According to ML-r²SCAN+rVV10 and r²SCAN, SnBrH (space group Pnma) has a stabilisation energy of the electron polaron of 53 meV.
According to ML-r²SCAN+rVV10 and r²SCAN, potassium dysprosium selenide (KDySe2) (space group R-3m) has a stabilisation energy of the electron polaron of 50 meV.
At the ML-r²SCAN level, RbYSiS4 (space group P21) shows a stabilisation energy of the electron polaron of 115 meV.
According to ML-r²SCAN, K2ZnSiO4 (space group Pca21) has a stabilisation energy of the electron polaron of 145 meV.
According to ML-r²SCAN, indium scandium nitride (InSc3N4) (space group P2/c) has a stabilisation energy of the electron polaron of 70 meV.
According to ML-r²SCAN, Ba2ZrSe2S2 (space group Pbam) has a stabilisation energy of the electron polaron of 54 meV.
At the ML-r²SCAN+rVV10 and r²SCAN level, Rb2PtSe2 (space group Immm) shows a stabilisation energy of the electron polaron of 32 meV.
At the ML-r²SCAN+rVV10 and r²SCAN level, Ba2NI (space group R-3m) shows a stabilisation energy of the electron polaron of 77 meV.
According to ML-r²SCAN, CdZnGe2P4 (space group I-4) has a stabilisation energy of the electron polaron of 6 meV.
According to ML-r²SCAN+rVV10 and r²SCAN, cesium terbium cadmium sulfide (CsTbCdS3) (space group Cmcm) has a stabilisation energy of the electron polaron of 61 meV.
At the ML-r²SCAN level, EuMgFeH4 (space group P213) shows a stabilisation energy of the electron polaron of 95 meV.
At the ML-r²SCAN+rVV10 and r²SCAN level, olivine-type Mg2SnSe4 shows a stabilisation energy of the electron polaron of 32 meV.
At the ML-r²SCAN level, LiKPdF6 (space group P-31c) shows a stabilisation energy of the electron polaron of 354 meV.
According to ML-r²SCAN, Cs2Au2Sn (space group Fdd2) has a stabilisation energy of the electron polaron of 8 meV.
According to ML-r²SCAN+rVV10 and r²SCAN, AgAlO2 (space group I-42d) has a stabilisation energy of the electron polaron of 81 meV.
At the ML-r²SCAN level, La2Zr2O5Se2 (space group C2/m) shows a stabilisation energy of the electron polaron of 126 meV.
At the ML-r²SCAN level, α-NdB3O6 shows a stabilisation energy of the electron polaron of 347 meV.
At the ML-r²SCAN+rVV10 and r²SCAN level, potassium samarium selenide (KSmSe2) (space group Pmma) shows a stabilisation energy of the electron polaron of 51 meV.
According to ML-r²SCAN, chromium copper indium oxide (CrCu2InO4) (space group P-3m1) has a stabilisation energy of the electron polaron of 48 meV.
At the ML-r²SCAN level, thallium gallium fluoride (Tl2Ga3F11) (space group P42/mmc) shows a stabilisation energy of the electron polaron of 216 meV.
At the ML-r²SCAN+rVV10 and r²SCAN level, CdB4Sb4Se (space group R3m) shows a stabilisation energy of the electron polaron of 1 meV.
At the ML-r²SCAN+rVV10 and r²SCAN level, Ca2NBr (space group R-3m) shows a stabilisation energy of the electron polaron of 93 meV.
According to ML-r²SCAN, CaCdP2O7 (space group P-1) has a stabilisation energy of the electron polaron of 160 meV.
According to ML-r²SCAN+rVV10 and r²SCAN, K2Li2Zn5Se5S2 (space group Cc) has a stabilisation energy of the electron polaron of 31 meV.
According to ML-r²SCAN, lithium sulfide (Li2S) (space group Fm-3m) has a stabilisation energy of the electron polaron of 88 meV.
According to ML-r²SCAN, Li4ZnB24N3 (space group R-3) has a stabilisation energy of the electron polaron of 38 meV.
According to ML-r²SCAN, yttrium nickel antimonide (YNiSb) (space group F-43m) has a stabilisation energy of the electron polaron of 7 meV.
At the ML-r²SCAN level, Ca6ZrO8 (space group Fm-3m) shows a stabilisation energy of the electron polaron of 199 meV.
According to ML-r²SCAN, RbSbP3O9 (space group P21/m) has a stabilisation energy of the electron polaron of 284 meV.
According to ML-r²SCAN, aluminum bismuth telluride (Al5Bi3Te3) (space group Pmm2) has a stabilisation energy of the electron polaron of 6 meV.
At the ML-r²SCAN+rVV10 and r²SCAN level, barium praseodymium indium telluride (Ba2PrInTe5) (space group Cmc21) shows a stabilisation energy of the electron polaron of 14 meV.
According to ML-r²SCAN, calcium molybdenum tungsten nitride (Ca6MoWN8) (space group P321) has a stabilisation energy of the electron polaron of 165 meV.